Surrogate-model predictions for known or invented materials (not calculations):

Calculations on the ZnSe/Si1−xSnx (x = 0.09375) interface, pseudomorphic on Si0.5Ge0.5(001) with ML-HSE06+SOC (remark: this method failed a lab check) yield an electron barrier from the first layer into the second of -0.30 eV.
Calculations on the Mg0.0625Cd0.0625Zn0.875O/InxGa1−xN (x = 0.125) interface, pseudomorphic on GaN(0001) with ML-HSE06+SOC (remark: this method failed a lab check) yield an electron barrier from the first layer into the second of 0.08 eV.
Calculations on InAs/Al0.375Ga0.625Sb on AlSb(001) with ML-HSE06+SOC (remark: this method failed a lab check) yield an electron barrier from the first layer into the second of 1.18 eV.
Calculations on the GaAs1−xSbx (x = 0.625)/InAs1−xPx (x = 0.6875) interface, pseudomorphic on InP(001) with ML-HSE06+SOC (remark: this method failed a lab check) yield an electron barrier from the first layer into the second of -0.37 eV.
With ML-HSE06+SOC, we obtain for the In0.625Ga0.375As0.5625Sb0.4375/InAs1−xPx (x = 0.0625) interface, pseudomorphic on InAs(001) (remark: this method failed a lab check) an electron barrier from the first layer into the second of -0.26 eV.
With ML-HSE06+SOC, we obtain for the In0.75Al0.1875Ga0.0625As/MgS0.0625Se0.5625Te0.375 interface, pseudomorphic on In0.25Al0.75Sb(001) (remark: this method failed a lab check) an electron barrier from the first layer into the second of 1.31 eV.
With ML-HSE06+SOC, we obtain for Al0.75Ga0.25As/In0.8125Al0.1875As on GaSb(001) (remark: this method failed a lab check) an electron barrier from the first layer into the second of -0.55 eV.
With ML-HSE06+SOC, we obtain for the In0.3125Al0.6875As0.5625P0.4375/AlxGa1−xAs (x = 0.1875) interface, pseudomorphic on GaAs(001) (remark: this method failed a lab check) an electron barrier from the first layer into the second of -0.02 eV.
With ML-HSE06+SOC, we obtain for the Si1−xGex (x = 0.34375)/Si1−xGex (x = 0.1875) interface, pseudomorphic on Si0.78125Ge0.21875(110) (remark: this method failed a lab check) an electron barrier from the first layer into the second of -0.07 eV.
With ML-HSE06+SOC, we obtain for In0.6875Ga0.3125As0.25P0.75/In0.875Ga0.125P on AlAs0.9375Sb0.0625(001) (remark: this method failed a lab check) an electron barrier from the first layer into the second of 0.03 eV.
With ML-HSE06+SOC, we obtain for the InxAl1−xP (x = 0.5)/InxGa1−xP (x = 0.4375) interface, pseudomorphic on GaAs(110) (remark: this method failed a lab check) an electron barrier from the first layer into the second of 0.05 eV.
With ML-HSE06+SOC, we obtain for the Cd0.8125Mg0.1875S0.0625Te0.9375/ZnTe interface, pseudomorphic on CdTe(001) (remark: this method failed a lab check) an electron barrier from the first layer into the second of 0.32 eV.
With ML-HSE06+SOC, we obtain for In0.1875Ga0.8125Sb/In0.25Al0.75Sb on In0.4375Al0.5625Sb(001) (remark: this method failed a lab check) an electron barrier from the first layer into the second of 0.84 eV.
Calculations on AlAs0.6875Sb0.3125/In0.625Al0.375As on InP(001) with ML-HSE06+SOC (remark: this method failed a lab check) yield an electron barrier from the first layer into the second of -0.43 eV.
With ML-HSE06+SOC, we obtain for the InxGa1−xAs (x = 0.125)/CdS1−xTex (x = 0.375) interface, pseudomorphic on GaAs(001) (remark: this method failed a lab check) an electron barrier from the first layer into the second of -0.23 eV.
With ML-HSE06+SOC, we obtain for the AlxGa1−xSb (x = 0.25)/In0.6875Ga0.3125As0.6875Sb0.3125 interface, pseudomorphic on GaSb(001) (remark: this method failed a lab check) an electron barrier from the first layer into the second of -0.95 eV.